Formula & Space group & Case & Theory & Remark & Result \\
\hline
a-Al$_{2}$O$_{3}$-B$_{2}$O$_{3}$-SiO$_{2}$ (molar ratio 28.1:28.1:43.8) & - & - & ML-r2SCAN & a learned potential made the glass & dielectric constant κ (static) 4.8 \\
tetragonal Ni$_{2}$BiS & I-42d, tetragonal & - & ML-optB86b-vdW & - & E$_{f}$ -0.2 eV atom⁻¹ \\
a-SiO$_{2}$-Bi$_{2}$O$_{3}$ (molar ratio 79.5:20.5) & - & - & ML-r2SCAN+rVV10 & a learned potential made the glass & Young's modulus 55 GPa \\
monoclinic Tb$_{5}$NiS$_{4}$(001) surface & C2/m, monoclinic & - & ML-RPBE & - & energy of chlorine adsorption with the revised Perdew–Burke–Ernzerhof (RPBE) functional -2.7 eV \\
monoclinic BiWO$_{4}$Br & P2$_{1}$/m, monoclinic & - & ML-r2SCAN+rVV10 & - & E$_{f}$ -1.8 eV atom⁻¹ \\
In(001)–1L-MoSe$_{2}$ interface & - & - & ML-r2SCAN+rVV10 with HSE06 band edges & this method failed a lab check & E$_{c}$ − E$_{F}$ at the interface 0.5 eV \\
cubic Rb$_{2}$ZrBr$_{6}$ & Fm-3m, cubic & - & ML-r2SCAN and r2SCAN+rVV10 & - & low-frequency dielectric constant 8 \\
amorphous Si35C39H18O8 at 2.462 g/cm³ & - & - & ML-r2SCAN+rVV10 & a learned potential made the glass & formation energy per atom (E$_{form}$) -0.2 eV atom⁻¹ \\
monoclinic MgB$_{12}$C$_{2}$ & Pm, monoclinic & vacancy on the C sublattice & ML-HSE06 & further charges may be stable & (+/0) thermodynamic transition level above the valence band edge 0.5 eV \\
CdIn2Pd21 & P2/m & (013) surface & ML-r2SCAN & - & E$_{vac}$ − E$_{F}$ 5.0 eV \\
Li3Cu4Si2 & P-3m1 & - & ML-r2SCAN & - & estimated E$_{g}$ 0.0 eV \\
monoclinic Li$_{4}$CdSn$_{2}$S$_{7}$ & C2, monoclinic & - & ML-r2SCAN & - & optical permittivity ε$_{opt}$ 4.6 \\
Pa(110) (I4/mmm)/As$_{2}$Te$_{3}$(001) (C2/m) & - & - & ML-r2SCAN+rVV10 with HSE06 band edges & this method failed a lab check & E$_{c}$ − E$_{F}$ at the interface 0.1 eV \\
SrTl2S4 & Cmcm & - & ML-r2SCAN & - & E$_{f}$ -0.9 eV atom⁻¹ \\
Sc2VPd5Si2 & P4/mbm & - & ML-r2SCAN & - & E$_{f}$ -0.8 eV atom⁻¹ \\
monoclinic Cr$_{3}$Ir$_{3}$Ge$_{2}$Ru & P2$_{1}$/m, monoclinic & - & ML-r2SCAN & - & plasma frequency ω$_{p}$ 2.0 eV \\